Estimates, from a fitted model

Each compound, then its ML-estimated elastic constant C13 [GPa]
Ni₂Ti (P6/mmm, #191) is 110
Ca₅Sb₁.₅P₁.₅O₁₂F is 67
H₂O₂Sr is 10.4
Hf₀.₁₈₄K₀.₇₃₆Se is 11.0
SnAs₁.₂₅In₀.₁₅Se₀.₅ is 26.2
Br₄RbY (I4₁/a, #88) is 8.8
Ni2Br is 34.4
Be₁.₉₂Cd₀.₀₈SiO₄ (R-3, #148) is 109
As₂Cr is 64
Ga₂GeMn₃S₃ is 32.2